Within ML-DFT-r2SCAN, the Zr-Ru-Ga compound ZrRu6Ga5 (space group No. 65) is found to have a tensile modulus of 255 GPa.